Properties predicted by machine learning:

Formula & Symmetry & System & Method & Remark & Result \\
\hline
Ag3InSi2O7 & P63/mcm & neutral O vacancy, O-rich & ML-r2SCAN & - & formation enthalpy 4.1 eV \\
glassy SiAsSeS (atomic ratio Si:As:Se:S = 10:50:30:10) & - & - & ML-r²SCAN with HSE06's shift & a learned potential made the glass; this method failed a lab check & estimated Tauc optical gap 1.5 eV \\
AgLiSeS3 & P21/m, no. 11 & - & ML-r2SCAN & - & estimated band gap 0.7 eV \\
In3Bi4S9I2Cl & P-1 & - & ML-HSE06 & - & estimated band gap 2.3 eV \\
glassy tungsten aluminum oxide (Al/(W+Al) = 0.45) & - & - & ML-r²SCAN+rVV10 & a learned potential made the glass & modulus of elasticity 53 GPa \\
Ac2MgHfS6 & P21/c, no. 14 & - & ML-r²SCAN+rVV10 & - & incompressibility 77 GPa \\
interface between amorphous TmN0.27O1.09 and 4H-SiC & - & - & ML-r²SCAN with hybrid band edges & a learned potential made the glass; this method failed a lab check; 4f levels left out & CBM of Tm1O1.09N0.27 relative to 4H-SiC -0.2 eV \\
zinc(0001)/antimony trioxide (100) (valentinite structure) interface & - & - & ML-r²SCAN+rVV10 & this method failed a lab check & work of separation (WoS) 0.3 J m⁻² \\
RbKSnTe3 & Cmcm & - & ML-r²SCAN+rVV10 & - & effective hole mass 0.8 m0 \\
UNi2Sn2 & I4/mmm & neutral Ni vacancy, Ni-rich & ML-r2SCAN & - & formation enthalpy 0.6 eV \\
CaScAlPt3 & R-3c, no. 167 & - & ML-r2SCAN & - & estimated band gap 0.0 eV \\
Y3BiO6 & R-3, no. 148 & V_O center & ML-r²SCAN with HSE06 band edges & further charges may be stable & transition level ε(0/-1) measured from the VBM 2.7 eV \\